Machine-learning estimates, not calculations

crystal	space group	system	theory	remark	result
beta-Ga2O3	C2/m	As on Ga's site next to a vacancy of O	ML-predicted DFT-HSE06	shallow levels aren't counted	transition level (+4/+2) above E_v 1.67 eV
monoclinic hafnium dioxide	-	hydrogen-carbon pair (H_i–C_Hf)	surrogate DFT-HSE06	-	E_bind (Fermi level at the conduction band minimum, energy cost of separating the pair) 1.12 eV
HfZrO4	Pc	Sr on Hf's site next to W on Hf's site, an ordered alloy	ML-predicted DFT-HSE06	-	E_bind (neutral pair from neutral constituents, energy cost of separating the pair) 5.05 eV
elemental silicon (Si)	Fd-3m, no. 227	vacancy-assisted diffusion of substitutional tin on silicon sites, diamond-cubic, 2- charge state	ML-predicted DFT-HSE06	-	migration barrier 1.58 eV
indium gallium zinc oxide (InGaZnO4)	P2/m, no. 10	vacancy-lanthanum pair (V_In–La_Zn), ordered alloy	ML-predicted DFT-HSE06	-	E_bind (La_Zn (q = +1) + V_In (q = -2) ⇌ (La_Zn–V_In) (q = -1), energy cost of separating the pair) 1.19 eV
zinc-blende gallium(III) phosphide	F-43m, no. 216	vanadium interstitial complexed with substitutional silicon on the gallium site	estimated DFT-HSE06	-	E_bind (Si_Ga (q = +1) + vanadium_i (q = +2) ⇌ (Si_Ga–vanadium_i) (q = +3), energy cost of separating the pair) -0.75 eV
theta-Al2O3	C2/m	Ge on Al's site next to Na on Al's site	ML-predicted DFT-HSE06	shallow levels aren't counted	double donor level (+2/+1) above E_v 0.05 eV
A-lanthanum(III) oxide	-	oxygen-beryllium pair (O_i–Be_La)	ML-estimated DFT-HSE06	-	E_bind (Be_La (q = -1) + O_i (q = -2) ⇌ (Be_La–O_i) (q = -3), energy cost of separating the pair) 0.37 eV
2H-molybdenum(IV) sulfide	P63/mmc, no. 194	lithium-niobium pair (Li_i–Nb_Mo)	ML-estimated DFT-HSE06	-	E_bind (Nb_Mo (q = -1) + Li_i (q = +1) ⇌ (Nb_Mo–Li_i) (q = 0), energy cost of separating the pair) 0.37 eV
aluminium nitride (AlN)	P63mc, no. 186	interstitial arsenic (As_i) diffusion, wurtzite, 1+ charge state	ML-DFT-r2SCAN	-	migration barrier 1.17 eV
α-quartz SiO2	P3221	P on O's site next to Si on O's site	estimated DFT-HSE06	shallow levels aren't counted	acceptor level (0/-1) above E_v 4.79 eV
4H-SiC	P63mc	interstitial F next to interstitial N	ML-predicted DFT-HSE06	shallow levels aren't counted	donor level (+1/0) above E_v 0.92 eV